Surrogate-model predictions

- bixbyite In2O3 (space group Ia-3), Mn at a site normally held by In in the first coordination shell of Ni at an interstitial site: ML-estimated HSE06 (remark: shallow levels aren't counted) transition level above valence band (+1/0) 2.47 eV
- wurtzite AlN, extra, interstitial H atom paired with a Li interstitial: ML-predicted HSE06 equilibrium binding energy at mid-gap 0.11 eV
- alpha-Al2O3 (space group R-3c), complex of a single Sc atom replacing Al and one O atom in an interstitial position at nearest-neighbour separation: surrogate HSE06 (remark: shallow levels aren't counted) location of ε(0/-2) above the valence band edge 4.1 eV
- β-Ga2O3, Zn on Ga's site next to interstitial O: ML-estimated HSE06 fixed-charge binding energy (q = -3) -0.63 eV
- monoclinic ZrO2 (space group P21/c), vacant O site in the first coordination shell of one I atom in place of a host O atom: ML-HSE06 pair binding energy at total charge -2 0.92 eV
- rutile TiO2, magnesium on the titanium site next to strontium substituting for titanium: ML-predicted HSE06 (remark: shallow levels aren't counted) ε(-2/-4) − E_V 0.98 eV
- Sc2O3 (space group Ia-3), O-site C with an adjacent O vacancy in charge state 0, bixbyite: ML-estimated r2SCAN diffusion barrier 2.02 eV
- monoclinic HfO2 (space group P21/c), C_O-Ni_Hf pair: ML-estimated HSE06 binding energy (positive if they attract) (Fermi level at the host's own trapped hole's level) 0.6 eV
- 2H-WSe2, Ta_W-F_i complex: ML-HSE06 (remark: shallow levels aren't counted) transition level above valence band (-1/-2) 0.37 eV
- GeO2, interstitial Co atom, q = 0, α-quartz: surrogate r2SCAN migration enthalpy 0.26 eV
- zinc-blende GaAs, Mo occupying one Ga site in the first coordination shell of the C_Ga substitutional defect: ML-HSE06 charge-neutral pair binding energy 0.64 eV
- bulk 2H-WS2, nearest-neighbour pair of Zn substituting for W and P at a site normally held by S: ML-HSE06 binding energy of the -1 complex 0.69 eV
- h-BN (space group P63/mmc), complex of Sn replacing a B atom and Y at a B site: ML-predicted HSE06 (remark: shallow levels aren't counted) energy of the +1/-1 transition above the valence band top 3.41 eV
- silicon, vacancy of Si next to interstitial Na: ML-predicted HSE06 (remark: shallow levels aren't counted) ε(+1/0) above the valence band maximum 0.23 eV
- YOF (space group R-3m), mobile interstitial Cd, q = 0, rhombohedral: ML-estimated r2SCAN migration energy 1.28 eV
- Rh (space group Fm-3m), Nb substituting Rh and migrating via a Rh vacancy, fcc: ML-r2SCAN activation energy for migration 1.83 eV
- orthorhombic Si2N2O, titanium at a silicon site beside tantalum in place of one silicon atom: ML-HSE06 binding energy of the complex formed via Ta_Si(-1) + Ti_Si(-1) → Ta_Si–Ti_Si(-2) 0.11 eV
- 4H-SiC, Ta on C's site next to interstitial Na: ML-estimated HSE06 charge-conserving binding energy for Ta_C(0) + Na_i(+1) → Ta_C–Na_i(+1) 0.58 eV
- bulk 2H-MoS2, Si_S-Na_i complex: estimated HSE06 binding energy (attraction positive) for Si_S(-1) + Na_i(+1) → Si_S–Na_i(0) 0.57 eV
- hexagonal La2O3, P_La–V_La complex with charge -1: ML-predicted r2SCAN migration barrier 2.36 eV
- diamond, interstitial Cr atoms in charge state +2: ML-estimated r2SCAN hopping barrier for long-range diffusion 2.38 eV
- wurtzite GaN (space group P63mc), extra, interstitial Be atom next to a F_i interstitial: estimated HSE06 pair binding energy at total charge +1 1.62 eV
- β-Si3N4, B atom at an interstitial site carrying total charge +3: ML-predicted r2SCAN migration barrier 0.6 eV
- crystalline InGaZnO4, with Ga and Zn ordered in rows, 1NN complex of Al occupying one In site with Y at a site normally held by Ga: ML-predicted HSE06 neutral complex dissociation energy 0.19 eV
- CuAu-I ordered InGaAs2 (space group P-4m2), La occupying one Ga site with La substituting for In as its nearest neighbour, an ordered alloy: ML-predicted HSE06 complex binding energy with E_F at the valence band's top -0.08 eV
- Y3Al5O12 (space group Ia-3d), Br_i^-1, garnet: surrogate r2SCAN migration enthalpy 1.1 eV
- ZrSiO4, Cl on the O site paired with a O vacancy carrying total charge +1, zircon-type: surrogate r2SCAN energy barrier for diffusion (excluding formation) 4.07 eV
- zinc-blende BAs, nearest-neighbour configuration of a single O atom replacing As and one As atom in place of a host B atom: ML-predicted HSE06 (remark: shallow levels aren't counted) transition level for 0/-1 relative to the VBM 1.52 eV
- SiGe, ordered as zinc blende (the real alloy is random), first-neighbour pair formed by an interstitial Ni atom and an extra K atom between lattice sites: estimated HSE06 binding energy when E_F lies at the valence band's top 0.01 eV
- α-quartz SiO2, interstitial Fe next to interstitial H: ML-predicted HSE06 association energy for Fe_i(0) + H_i(-1) → Fe_i–H_i(-1) 0.55 eV
- rhombohedral LaAlO3 (space group R-3c), F on O's site next to interstitial vanadium (V, which isn't a vacancy): ML-estimated HSE complex binding energy (F_{O}⁺¹ + vanadium_{i}⁻¹ ⇌ (F_{O}-vanadium_{i})⁰, positive means attraction) 0.5 eV
- germanium, P on Ge's site next to Zn on Ge's site: ML-HSE06 binding energy (positive if they attract) (P_Ge(+1) + Zn_Ge(-2) → P_Ge–Zn_Ge(-1)) 0.9 eV